Wherever a method is named below, the value is a machine-learned estimate of what it would give, not a calculation or measurement. Some random noise has been added.

The table lists the ML-estimated HSE06 binding energy Eb for neutral defects (> 0 is attractive) for Co_{Si}-Pt_{Si} in silicon as 0.70 eV.
Applied to Ta substituting for Ge neighboring Y substituting for Si (TaGe–YSi) in zincblende GeSi (ordered alloy structure), ML-estimated HSE06 gives the E_bind (neutral pair from neutral constituents, positive if bound) as about 3.4 eV.
For the defect in Si made by adding the F_i defect to the dopant-decorated vacancy ZnV, ML-estimated HSE06 gives the interstitial trapping energy (energy before capture minus energy after, neutral charge states throughout) as 3.2 eV.
In this work, the pairing energy (positive if bound) for neutral defects for the Mn_i-Re_Si associate in diamond cubic Si (Fd-3m) at the ML-estimated HSE06 level is 1.87 eV.
Property: binding energy for neutral pair from neutral constituents (positive = bound); system: a defect pair of the scandium interstitial and carbon on a lattice site in diamond cubic Si (Fd-3m, No. 227); ML-estimated HSE06 value: 0.31 eV.
System: the defect in diamond-cubic germanium (Fd$\bar{3}$m) made by adding the Hf_i defect to a cluster of one Se substituted next to a vacancy; functional: ML-estimated HSE06; neutral-interstitial binding energy: 3.1 eV.
The ML-estimated HSE06 functional places the pair binding energy (neutral defects, positive means attraction) for interstitial F next to interstitial Hf in diamond-cubic Ge (Fd-3m) at 1.60 eV.
As for a Na–Ga defect pair (Na_i–Ga_Ge) in zinc-blende Si0.5Ge0.5 (F-43m, ordered alloy), the pairing energy (positive = bound) for neutral pair from neutral constituents with ML-estimated HSE06 comes out at 1.6 eV.
Here the pair binding energy (energy cost of separating the pair) for neutral pair from neutral constituents for the In-Pd pair (In$_{Ge}$–Pd$_{Ge}$) in Ge is given by ML-estimated HSE06 as 0.7 eV.
The entry for interstitial Pd bound to a single Ga4V defect in germanium records the ML-estimated HSE06 trap binding energy (last interstitial only, all species neutral, positive if trapped) as 3.03 eV.
The ML-estimated HSE06 total binding energy for a vacancy decorated with one Se and three Zn on adjacent substitutional sites in diamond cubic Si (remark: all defects neutral) is 7.9 eV.
We report the ML-estimated HSE06 pair binding energy for neutral defects (positive means attraction) for a defect pair of Ru on the Ge site and Sr on the Si site in zinc blende Si0.5Ge0.5 (modeled as an ordered alloy) as 1.96 eV.
Here the incremental binding energy (separate cluster and interstitial minus the combined complex, all neutral) for the Cl_i defect bound to a monovacancy with two C substituted in its first shell in diamond cubic Si (Fd-3m) is given by ML-estimated HSE06 as 4.3 eV.
Result for the Sn3V complex in Si with a single O interstitial attached, ML-estimated HSE06 level, incremental binding energy (separate cluster and interstitial minus the combined complex, all neutral): 1.3 eV.
In ML-estimated HSE06, the binding energy (positive if they attract) (between neutral defects) associated with a chlorine–calcium defect pair (Cl_i–Ca_Si) in silicon-I is about 2.0 eV.
The short answer is that the ML-estimated HSE06 total complex binding energy (summed formation energies of the neutral constituents minus that of the neutral cluster) for the dopant-decorated vacancy AsSe3V in diamond cubic Si is 10.03 eV.
This section concerns vanadium at an interstitial site adjacent to F at a substitutional site in Si, whose binding energy (neutral defects, positive means attraction) in ML-estimated HSE06 is 3.1 eV.
